## CaTb2O4 (C2/m, #12), point defect O_i
ML-HSE06 results
remark: further charges may be stable; 4f levels left out
(−/0) defect level above the top of the valence band: 1.93 eV

## GdRh2O4Cl (P4/mmm, #123), at a temperature of 300 K
ML-r2SCAN results
monoisotopic lattice thermal conductivity: 15.1 W/mK

## Ba2TeH3Cl2 (P-3m1, #164)
ML-HSE06 results
estimated band gap: 3.08 eV

## Zn3(PO4)2 (trizinc bis(orthophosphate)) (P2_1/c, #14)
ML-r2SCAN results
effective mass of a hole (m*_h): 3.6 m₀